Estimates for ideal, clean interfaces

ML-predicted r²SCAN+rVV10 run on PbSe(100)/CdO(100) stack finished: work of separation W_sep = 0.8 J/m^2
ML-predicted r²SCAN+rVV10 run on PdCu3(110)/Lu2WO6(101) stack (remark: this method failed a lab check: work of separation) finished: work of separation W_sep = 1.5 J/m^2
ML-predicted r²SCAN+rVV10 run on SrAg5(0001)/LaGa2(0001) stack finished: work of separation W_sep = 2 J/m^2
ML-predicted r²SCAN+rVV10 run on P63/mmc MoSe2(0001) on I-42d CuGaSe2(101) finished: work of separation W_sep = 0.2 J/m^2
ML-predicted r²SCAN+rVV10 run on TaIr3(110)/Pt2Si(112) stack finished: work of separation W_sep = 4.8 J/m^2
ML-predicted r²SCAN+rVV10 run on ZrGe2(001)/TiC(100) stack finished: work of separation W_sep = 2.2 J/m^2
ML-predicted r²SCAN+rVV10 run on Fe3C(110)/Th2N2Te(101) stack (remark: this method failed a lab check: work of separation) finished: work of separation W_sep = 1.4 J/m^2
ML-predicted r²SCAN+rVV10 run on Ti3AlC(100)/V(100) stack finished: work of separation W_sep = 5 J/m^2
ML-predicted r²SCAN+rVV10 run on CuZn(110) on Al2O3(11−20) (corundum structure) (remark: this method failed a lab check: a work of adhesion's change between two substrates) finished: work of separation W_sep = 1 J/m^2
ML-predicted r²SCAN+rVV10 run on Al(001) on ZnTiO3(0001) (ilmenite structure) (remark: this method failed a lab check: a work of adhesion's change between two substrates) finished: work of separation W_sep = 1.1 J/m^2
ML-predicted r²SCAN+rVV10 run on TbMg(111)/ZnO(10-10) stack (remark: this method failed a lab check: work of separation) finished: work of separation W_sep = 2.7 J/m^2
ML-predicted r²SCAN+rVV10 run on Cmce CoGe2(110) on P-3m1 Ta2C(01-11) finished: work of separation W_sep = 3.6 J/m^2